# Values estimated by a neural network for known or invented materials (not first-principles results)

[ML-r2SCAN+U on a learned potential's paths] Co4O5 (space group #63), migration of the O vacancy, ion charge: -2, path: the easiest: barrier height for migration = 1.50 eV
[an ML model of a dielectric-dependent hybrid + SOC] KTaO3/LaScO3, strained to SrSnO3 (001) (remark: this method failed a lab check): conduction band offset E_c(LaScO3) − E_c(KTaO3) = 2.51 eV
[ML-DFT (r2SCAN)] Ba3Si23 (space group Pm-3n), (111) surface: surface formation energy = 0.72 J m-2
[ML-DFT (r2SCAN)] GaCu2BS4 (space group #121), temperature: 300: isotopically pure average lattice thermal conductivity at 300 K (r2SCAN, BTE) = 8.9 W/m-K